crystal & symmetry & method & spin splitting of the conduction band [meV] \\
\hline
C$_{15}$H$_{10}$CdO$_6$ & P2/c, no. 13 & ML-r2SCAN+SOC & 0 \\
AlLiRb$_2$As$_2$ & Ibam, no. 72 & ML-r2SCAN+SOC & 0 \\
Ag$_2$RbSbSe$_3$S & Cm, no. 8 & ML-r2SCAN+SOC & 0 \\
Zr$_5$Ca$_{10}$Se$_8$S$_{12}$ & P2$_1$2$_1$2$_1$, no. 19 & ML-r2SCAN+SOC & 0 \\
KAlH4 & Pnma & ML-r2SCAN+SOC & 0 \\
C$_8$H$_{12}$N$_2$S$_2$Ca$_2$ & Cmc2$_1$, no. 36 & ML-r2SCAN+SOC & 0 \\
C$_{18}$H$_{16}$HfMoO$_4$ & Cc, no. 9 & ML-r2SCAN+SOC & 1 \\
Zn$_2$La$_2$RbBI$_2$O$_6$ & P$\bar{1}$, no. 2 & ML-r2SCAN+SOC & 0 \\
C$_6$H$_6$MnN$_4$S$_2$ & P2$_1$/c, no. 14 & ML-r2SCAN+SOC & 0 \\
HgCs$_6$S$_4$ & P6$_3$mc, no. 186 & ML-r2SCAN+SOC & 0 \\
Cs6ZnAs2Te & R-3m & ML-r2SCAN+SOC & 0 \\
LiBa4Sb3O12 & Im-3m & ML-r2SCAN+SOC & 0 \\
RbSbP$_2$O$_6$ & P2$_1$, no. 4 & ML-r2SCAN+SOC & 20 \\
Sn$_2$CdLiCs$_5$As$_2$P$_2$ & Pnma, no. 62 & ML-r2SCAN+SOC & 0 \\
C$_3$H$_9$Br$_2$N$_5$ & P$\bar{1}$, no. 2 & ML-r2SCAN+SOC & 0 \\
TaMgCsO$_4$ & I4mm, no. 107 & ML-r2SCAN+SOC & 1 \\
AlCsSeNCl$_5$ & P2$_1$/c, no. 14 & ML-r2SCAN+SOC & 0 \\
Ca$_9$K$_6$Si$_6$P$_4$O$_{34}$ & P2$_1$, no. 4 & ML-r2SCAN+SOC & 0 \\
ZrAgLiSe$_3$ & P2$_1$/m, no. 11 & ML-r2SCAN+SOC & 0 \\
BaMoO$_6$S & P2$_1$/c, no. 14 & ML-r2SCAN+SOC & 0 \\
AlIn$_7$As$_8$ & P3m1, no. 156 & ML-r2SCAN+SOC & 0 \\
Ag$_2$TeI$_4$ & P1, no. 1 & ML-r2SCAN+SOC & 53 \\
Zn$_{19}$H$_{15}$FeInO$_3$ & P$\bar{1}$, no. 2 & ML-r2SCAN+SOC & 0 \\
KNa(NH2)2 & Pnma & ML-r2SCAN+SOC & 0 \\